Neural-network predictions for real and hypothetical materials (not calculations).

When tetragonal Ga3AgPd4Nd2 (No. 115) is calculated with ML-DFT (r2SCAN), the imaginary part of the dielectric constant at a wavelength of 633 nm is 11.

We ran ML-DFT (r2SCAN) on tetragonal Co2CrV3 (No. 123) and found that its imaginary dielectric function ε2 (interband only) at 1.25 eV is 29.